Provenance: each value below was estimated by a machine-learned model emulating the named method, and none was calculated or measured. Some random noise has been added.

Next is Se on a host lattice site in the interfacial region of VH2/Si(001) (remark: an idealized interface), where estimated r2SCAN puts the solute segregation energy (energy with the dopant at its preferred interface site less that with it in the semiconductor) at -2.4 eV.
For the binding energy E<sub>b</sub> (neutral defects, energy released on pairing) of a pair made of zinc-site nickel and a palladium interstitial in zinc-blende ZnS (F-43m), estimated HSE06 yields 1.31 eV.
In the estimated r2SCAN description of a layer of Os(0001) on a substrate of fluorite-type CaF2(111) with 9.0 atoms of N per square nanometre sandwiched between them (remark: not checked against measurements), the film-substrate work of separation (including relaxation, with the impurity remaining on the surface where it is more stable) is 0.2 J m⁻².
In estimated r2SCAN+rVV10, the relaxed film-substrate work of separation associated with a layer of Ag(001) on a substrate of rutile-type SnO2(110) with a sheet density of 1.3e15 O atoms per cm² sandwiched between them (remark: this method failed a lab check: a work of adhesion's change between two substrates) is 1.3 J m⁻².
Modelling an overlayer of Cu(001) on wurtzite-type ZnO(10-10) with a sheet density of 9.0e14 H atoms per cm² at the buried interface (remark: this method failed a lab check: a work of adhesion's change between two substrates) with estimated r2SCAN+rVV10, one finds that the relaxed work of separation (cost per unit area of detaching the film, with the impurity on the more favourable face) is 1.3 J m⁻².
The binding energy Eb for neutral defects (positive = bound) for a Mg substitutional neighboring a Ni interstitial (Mg(Si)–Ni(i)) in Si (elemental silicon), according to estimated HSE06, is 1.8 eV.
